Estimates, from a fitted model

Columns: ML-estimated elastic constant C44 [gigapascals]; ML-estimated isotropic shear modulus [GPa]; ML-estimated Debye temperature [K]
Fe₁.₉₈Co₀.₀₂O₃: 81 79 580
Al₀.₈₃Sc₀.₁₇Sb [P6₃mc, #186]: 23.3 24.8 270
PbS₂: 30.4 24.9 210
CaSn₂: 28.3 22.9 230
Ti₀.₉₅Nb₀.₀₅C₀.₉₁: 180 192 910
RbNiI3 [P63/mmc]: 4.04 6.9 120
CoSbO₄: 116 107 570
Si2Os: 131 125 490
Cu₀.₃₁₅Li₀.₁₀₅Bi₂Se₃: 15.1 17.0 160
GdHfZr: 33.5 34.2 210
AsMg3 [P63/mmc]: 25.2 27.8 370
Mg₁.₃Al₁.₇O₄: 125 112 860
F₂: 1.66 3.52 160
Mo0.66W0.34: 128 139 420
Lu₂Tl: 39.5 28.0 170
Na9Sm3AgIBr18: 8.0 7.7 160
Ru0.9Fe0.1: 190 176 510
L21 GaFeNi₂: 113 44.6 320
ZnCo: 106 61 400
MoTeV: 40.0 43.3 250
Rh0.87V2.13O4: 75 64 480
RbCl₀.₉₂I₀.₀₈: 4.50 7.2 160
KCl₀.₃₄Br₀.₆₆: 5.8 8.3 190
Ni₂.₄₃₂Cu₀.₆₀₈Al₀.₈₈Ta₀.₀₈: 110 83 460